Approximate values: calculated results with some random noise added.

Note that the approximate HSE06 + spin-orbit coupling n-SBH change for a substitutional gallium dopant at the amorphous-Ti0.50Si0.50-on-Si contact (wide sample 3, atomic layer 2, Si site 6, neighbouring atoms: 2 Ti and 4 Si) is about 0.06 eV.
Result for Ga substituting for Si in plane 3 (site 4, 4 Si neighbors) at the a-Co0.50Si0.50/Si interface, sample 3, approximate r²SCAN (VASP, unrelaxed) level, n-SBH change: 0.6 eV.
The n-SBH change that approximate r²SCAN (Ansatz, unrelaxed, k points: 4) assigns to the amorphous Ti0.50(Si,Ge)0.50 contact to Si0.5Ge0.5 with Si replaced by Al at film site 7 (sample 3, neighbouring atoms 5 Ti, 2 Ge and 1 Si) is about 0.08 eV.
The table lists the approximate r²SCAN (VASP, relaxed, force limit: 0.01) n-SBH change for S for Si in plane 4 (site 1, with 1 Ge and 3 Si as neighbours) at a contact of amorphous Ti0.33(Si,Ge)0.67 on Si0.5Ge0.5, sample 4 as -0.29 eV.
